Estimates, from a fitted model

# ML-estimated bandgap [electron volts]; ML-estimated linear thermal expansion coefficient [10⁻⁶ K⁻¹]; ML-estimated formation energy [eV per atom]; ML-estimated Debye temperature θ_D [kelvins]; ML-estimated thermal conductivity [W/mK]
Cs2AgBi0.43Sb0.57Br6, 2.1 25.9 -1.2 138 0.334
Te0.43Se0.57, 1.1 27.9 -0.03 157 1.41
CuInN1.7Te0.3, 0.9 9.1 0.14 320 5.9
TlAs3SnSe6, 1.1 17.4 -0.25 181 0.59
Rb4SnTe2F16, 5.3 32.3 -2.6 187 0.67
ZnIn7AgSe12, 1.3 9.7 -0.62 189 1.37
Co8.59Fe0.41O8, 2.7 11.9 -1.3 492 8.4
KCl0.48Br0.52, 7.6 38.6 -2.2 194 3.41
EuNbS4, 1.5 11.1 -1.5 253 1.83
Cd2Ta0.8Ir3.2O11, 0.35 5.3 -1.3 373 4.63
SeF4, 5.9 35.9 -1.7 184 1.28
P0.2V1.8ScHO7 (P-1), 3.0 6.8 -2.6 445 2.81
AgAlSe1.9O0.1, 2.6 6.5 -0.76 212 0.57
Ag3V0.7P0.3O4, 1.9 14.1 -1.2 226 0.80
KSb0.6As0.4S2, 2.0 30.8 -0.77 183 1.01
RbSbSe2O7, 4.3 22.7 -1.4 264 1.81